README: all listed values are machine-learned estimates of what the stated method would give and should not be cited as calculations or measurements. Some random noise has been added.

Based on surrogate DFT (r2SCAN), the interfacial work of separation (both surfaces relaxed, impurity retained by the one that binds it more strongly) for iridium(111) deposited over sulfur impurities at 1.1e15 cm⁻² on rutile-structured titanium dioxide (101) (remark: not checked against measurements) is estimated at about 0.18 J m-2.
The entry for iridium(111) deposited over an amount of magnesium equivalent to 1/4 ML on lanthanum phosphate (001) (remark: this method failed a lab check: a work of adhesion's change between two substrates) records the surrogate r2SCAN+rVV10 relaxed interfacial work of separation as about 1.5 J m-2.
We consider the (Be_Ga–Ta_i) defect complex in ZnGaInO4 (P2/m, #10, alloy in an ordered configuration), for which the surrogate hybrid DFT (HSE06) binding energy (positive if they attract) (between neutral defects) is about 4.56 eV.
Turning to interstitial tantalum at the interface of Sc5Si3 on silicon(111) (remark: an idealized interface), the surrogate DFT (r2SCAN) energy of segregation (dopant at the optimal interface site minus dopant in the semiconductor) amounts to -2.5 eV.
Next is a single nitrogen atom replacing Si at the interface between iridium (fcc) and silicon(110) (remark: an idealized interface), where surrogate DFT (r2SCAN) puts the segregation energy (best interface site versus semiconductor bulk, negative values favour pile-up) at -4.2 eV.
The binding energy (positive if they attract) (between neutral defects) obtained with surrogate hybrid DFT (HSE06) for the (Pt_Si + B_i) complex in diamond cubic Si is about 1.9 eV.
With the surrogate hybrid DFT (HSE06) functional, the binding energy (energy cost of separating the pair) for neutral pair from neutral constituents for a pair made of a native nitrogen interstitial and nitrogen-site carbon in AlN works out to about 4.0 eV.
For the binding energy of the complex for neutral pair from neutral constituents (isolated defects minus complex) of a vacancy of Si next to Ba on Si's site in zinc-blende SiGe (F-43m, an ordered alloy), surrogate hybrid DFT (HSE06) yields 2.9 eV.
The full dissociation energy (cost of separating the cluster into a vacancy and individual dopants, all neutral) for the vacancy-dopant cluster BeB2V in elemental silicon (Si), according to surrogate hybrid DFT (HSE06), is 2.59 eV.
The short answer is that the surrogate hybrid DFT (HSE06) complex binding energy (energy released on pairing) for neutral pair from neutral constituents for the complex formed by Sn on the Si site and Hf on the Si site in zinc blende Si0.5Ge0.5 (modeled as an ordered alloy) is 0.31 eV.
For the binding energy of the added interstitial of the Pd_i defect trapped by a vacancy decorated with four Ga on adjacent substitutional sites in diamond-cubic germanium (remark: all defects neutral), surrogate hybrid DFT (HSE06) yields 3.10 eV.
The surrogate hybrid DFT (HSE06) functional places the total association energy (energy released when the vacancy and all dopants come together, all species neutral) for a single Te2Mg2V defect in diamond-cubic Ge (Fd-3m) at 7.06 eV.
The surrogate DFT (r2SCAN) work of separation for palladium(111) in contact with tin dioxide (110) across an interface containing 3.1 chromium atoms per square nanometre (remark: not checked against measurements) is 1.5 J m-2.
The surrogate hybrid DFT (HSE06) interstitial trapping energy for the vacancy-centred PV cluster in diamond cubic Si (Fd-3m, No. 227) with the palladium interstitial attached (remark: all defects neutral) is about 4.27 eV.
Density functional theory with surrogate DFT (r2SCAN) puts the interfacial work of separation for the lead(001)-on-dititanium nitride (111) interface carrying 10.4 atoms/nm² of silicon (remark: not checked against measurements) at 0.6 J m-2.
Within the surrogate r2SCAN+rVV10 approximation, the work of adhesion (energy per area to part the interface into relaxed surfaces, leaving the impurity where the energy is lower) for palladium silicide (11-21) covered first with oxygen at 2/3 monolayer coverage and then with tin(100) (remark: this method has passed no lab check, and failed one on pairs that react) takes the value 1.6 J m-2.
If surrogate hybrid DFT (HSE06) is used for the (Au(i) + W(i)) complex in monoclinic O2Zr (P21/c), the resulting pairing energy for neutral pair from neutral constituents (> 0 is attractive) is 3.04 eV.
